Estimates for ideal, clean interfaces

{"formula": "NbRu(101) (P4/mmm) with a SrRuO3(010) (Pnma) overlayer", "xc": "ML-predicted r2SCAN+rVV10", "work of separation [J/m²]": 4.7}
{"formula": "P6/mmm YCo5(0001) on Fddd TiSi2(001)", "xc": "ML-predicted r2SCAN+rVV10", "work of separation [J/m²]": 5.2}
{"formula": "Pnma IrGe(101) on Im-3m Mo(100)", "xc": "ML-predicted r2SCAN+rVV10", "work of separation [J/m²]": 4.6}
{"formula": "Na(110) (Im-3m) with a Pd5B2(100) (C2/c) overlayer", "xc": "ML-predicted r2SCAN+rVV10", "work of separation [J/m²]": 1.8}
{"formula": "Te(10-10) (P3121) with a VN(100) (Fm-3m) overlayer", "xc": "ML-predicted r2SCAN+rVV10", "remark": "this method failed a lab check: work of separation", "work of separation [J/m²]": 0.7}
{"formula": "Pnma Ca2SiO4(010) on P3221 SiO2(10-10)", "xc": "ML-predicted r2SCAN+rVV10", "work of separation [J/m²]": 3}
{"formula": "BaAg5(0001) (P6/mmm) with a Ta5Ge3(110) (I4/mcm) overlayer", "xc": "ML-predicted r2SCAN+rVV10", "work of separation [J/m²]": 2.5}
{"formula": "Pd(100) (Fm-3m) with a LuRh2(100) (Fd-3m) overlayer", "xc": "ML-predicted r2SCAN+rVV10", "work of separation [J/m²]": 4.2}
{"formula": "ZrN(100) (Fm-3m) with a RhTe(10-11) (P63/mmc) overlayer", "xc": "ML-predicted r2SCAN+rVV10", "work of separation [J/m²]": 2.4}
{"formula": "I4/mmm Bi2O2Te(103) on I4/mmm Bi2O2Se(103)", "xc": "ML-predicted r2SCAN+rVV10", "work of separation [J/m²]": 1.3}
{"formula": "Fm-3m TbTe(100) on Ia-3 Sc2O3(100)", "xc": "ML-predicted r2SCAN+rVV10", "remark": "this method failed a lab check: work of separation", "work of separation [J/m²]": 1.2}
{"formula": "Mo3Si(110) (Pm-3n) with a PtCoO2(0001) (R-3m) overlayer", "xc": "ML-predicted r2SCAN+rVV10", "work of separation [J/m²]": 6.1}
{"formula": "Fm-3m LaSb(100) on P63/mmc Hf(0001)", "xc": "ML-predicted r2SCAN+rVV10", "work of separation [J/m²]": 2}
{"formula": "BaTiO3(100) (P4mm) with a NbO(110) (Pm-3m) overlayer", "xc": "ML-predicted r2SCAN+rVV10", "remark": "this method failed a lab check: work of separation", "work of separation [J/m²]": 1.8}
{"formula": "PbSe(111) (Fm-3m) with a Nb3Te(111) (Pm-3n) overlayer", "xc": "ML-predicted r2SCAN+rVV10", "remark": "this method failed a lab check: work of separation", "work of separation [J/m²]": 2.2}
{"formula": "SrBi2O4(100) (C2/m) with a LaPb3(110) (Pm-3m) overlayer", "xc": "ML-predicted r2SCAN+rVV10", "remark": "this method failed a lab check: work of separation", "work of separation [J/m²]": 0.7}
{"formula": "La2O2S(01-11) (P-3m1) with a Li(110) (Im-3m) overlayer", "xc": "ML-predicted r2SCAN+rVV10", "remark": "this method failed a lab check: work of separation", "work of separation [J/m²]": 0.7}
{"formula": "Ag2SiS3(10-1) (P21/c) with a Nb4O5(201) (P42/nmc) overlayer", "xc": "ML-predicted r2SCAN+rVV10", "remark": "this method failed a lab check: work of separation", "work of separation [J/m²]": 1}
{"formula": "Pnma NaMgF3(001) on Fm-3m Li3Sb(110)", "xc": "ML-predicted r2SCAN+rVV10", "work of separation [J/m²]": 0.7}
{"formula": "BeTe(110) (F-43m) with a SrN2O6(110) (Pa-3) overlayer", "xc": "ML-predicted r2SCAN+rVV10", "work of separation [J/m²]": 0.4}
{"formula": "ThCu2P2(0001) (P-3m1) with a SrPd5(10-10) (P6/mmm) overlayer", "xc": "ML-predicted r2SCAN+rVV10", "remark": "this method failed a lab check: work of separation", "work of separation [J/m²]": 2.5}
{"formula": "ScAl3(110) (Pm-3m) with a CuAu3(111) (Pm-3m) overlayer", "xc": "ML-predicted r2SCAN+rVV10", "work of separation [J/m²]": 3}
{"formula": "CoSn2(110) (I4/mcm) with a W(110) (Im-3m) overlayer", "xc": "ML-predicted r2SCAN+rVV10", "work of separation [J/m²]": 3.3}
{"formula": "RbHoS2(10-11) (R-3m) with a WSi2(001) (I4/mmm) overlayer", "xc": "ML-predicted r2SCAN+rVV10", "remark": "this method failed a lab check: work of separation", "work of separation [J/m²]": 0.8}
{"formula": "Si(111) (Fd-3m) with a Ca3SiO(110) (Pnma) overlayer", "xc": "ML-predicted r2SCAN+rVV10", "work of separation [J/m²]": 2.1}
{"formula": "Ga2O3(100) (C2/m) with a CsPbCl3(110) (Pm-3m) overlayer", "xc": "ML-predicted r2SCAN+rVV10", "work of separation [J/m²]": 0.3}
{"formula": "Fm-3m PtSn2(110) on Pm-3m LaZn(110)", "xc": "ML-predicted r2SCAN+rVV10", "work of separation [J/m²]": 2}
{"formula": "CaPtO3(110) (Cmcm) with an YAg(110) (Pm-3m) overlayer", "xc": "ML-predicted r2SCAN+rVV10", "remark": "this method failed a lab check: work of separation", "work of separation [J/m²]": 5.1}
{"formula": "KSnAs(10-10) (P63mc) with an In4Se3(010) (Pnnm) overlayer", "xc": "ML-predicted r2SCAN+rVV10", "work of separation [J/m²]": 0.5}
{"formula": "R-3m RbLuSe2(10-11) on R-3m RbDyS2(10-11)", "xc": "ML-predicted r2SCAN+rVV10", "work of separation [J/m²]": 0.6}
{"formula": "MoSi2(110) (I4/mmm) with a Ru(10-10) (P63/mmc) overlayer", "xc": "ML-predicted r2SCAN+rVV10", "work of separation [J/m²]": 4.9}
{"formula": "Nb2AlC(0001) (P63/mmc) with a NbRh3(111) (Pm-3m) overlayer", "xc": "ML-predicted r2SCAN+rVV10", "work of separation [J/m²]": 5.5}